Estimates for ideal, clean interfaces

With ML-r²SCAN+rVV10, we obtain for Fm-3m RbCl(100) on F-43m HoNiSb(110) a work of separation of 0.52 J m-2.

Calculations on TiSi2 (010) [Cmcm]/Nb5Te4 (110) [I4/m] with ML-r²SCAN+rVV10 yield a work of separation of 1.81 J m-2.

Calculations on Ni (111) on Ti-terminated Ti5Si3 (10−11) (Mn5Si3 type) with ML-r²SCAN+rVV10 (remark: this method has passed no lab check, and failed one on pairs that react) yield a work of separation of 4.28 J m-2.

With ML-r²SCAN+rVV10, we obtain for PdAs2 (111) [Pa-3]/Co (111) [Fm-3m] a work of separation of 2.86 J m-2.